These calculated values have been blurred a little, so none is exact

When Au in interstitial configuration carrying total charge +1 in SnO (tetragonal) is calculated with approximate r2SCAN, the energy barrier for diffusion (excluding formation) (within the (0 0 1) plane) is 0.29 eV.

When O on C's site next to a vacancy of C in cubic diamond (C) is calculated with approximate HSE06, the 0/-1 charge-state transition energy above the VBM is 3.25 eV.

We ran approximate HSE06 on the F_O-Ga_Hf complex in HfZrO4 (Pc) (an ordered alloy) (remark: the host may rearrange around F_O–Ga_Hf(-2)) and found that its location of ε(0/-2) above the valence band edge is 5.04 eV.

We ran approximate HSE06 on Ge vacancy in argutite (GeO2) (remark: v_Ge(0) can rearrange into a lower defect; the host may rearrange around v_Ge(0); the host may rearrange around v_Ge(-1); v_Ge can rearrange into a lower defect) and found that its ε(0/-1) measured down from the conduction band edge is 2.21 eV.

We ran approximate HSE06 on a complex of substitutional aluminum on the silicon sublattice and selenium substituting for silicon in Si-I and found that its defect-pair binding energy for Al_Si(-1) + Se_Si(+2) → Al_Si–Se_Si(+1) is 1.57 eV.

We ran approximate HSE06 on Ga at a site normally held by In in the first coordination shell of an extra F atom between lattice sites in cubic In2O3 (remark: Ga_In–F_i can rearrange into a lower defect) and found that its 0/-1 charge-state transition energy above the VBM is 0.89 eV.

We ran approximate HSE06 on hafnium substituting for aluminum next to a zirconium atom occupying an aluminum site in α-Al2O3 and found that its stabilization energy of the pair in Hf_Al(0) + Zr_Al(-1) → Hf_Al–Zr_Al(-1) is 2.47 eV.

We ran approximate HSE06 on a complex of substitutional La on the Zr sublattice and N on the O site in monoclinic ZrO2 (P21/c) and found that its energy gain upon La_Zr(-1) + N_O(+4) → La_Zr–N_O(+3) is 1.43 eV.